A fitted model's guesses for possibly hypothetical materials:

ML-HSE06 run on RbNaHSeCl (P1̄) finished: estimated band gap Eg = 3.93 eV
ML-r2SCAN run on Sr₃Rh₄Cu₂ (C2/m) finished: Drude plasma frequency = 2.52 eV
ML-r2SCAN+rVV10 run on Zn(0001)/NbSi₂(0001) (C40 structure) interface (remark: this method failed a lab check) finished: ideal work of separation (W_sep) = 2.27 J/m^2
ML-r2SCAN run on Mg in W at 600 K finished: free energy of solute segregation to grain boundaries = -0.77 eV
ML-r2SCAN+rVV10 with HSE06 band edges run on Os(0001)/ScN(001) (rock salt structure) interface finished: electron Schottky barrier = -0.05 eV
ML-r2SCAN run on Ba₄SiGePb₂ (Amm2) finished: bulk modulus = 28.3 GPa
ML-r2SCAN+rVV10 run on tetragonal Sn(101) on fcc Cu(110), coincidence cell 4 (remark: this method failed a lab check) finished: separation work = 2.28 J/m^2
ML-r2SCAN run on a-HfSiO₄ with a Sb₃Ti overlayer, with 7 O/nm² at the interface (remark: a learned potential made the glass; this method failed a lab check) finished: effective gate work function φm,eff = 4.98 eV